Output of a DFT surrogate for possibly hypothetical materials (not simulated directly).

[ML-HSE06 with spin–orbit coupling] In0.4375Al0.375Ga0.1875P/In0.5625Ga0.4375As0.9375Sb0.0625 heterostructure grown on GaAs(001) (remark: this method failed a lab check): hole barrier from the first layer into the second = -0.99 eV
[ML-r2SCAN] hexagonal RuCo2C in P63/mmc, #194, (21-30) facet: work function = 4.61 eV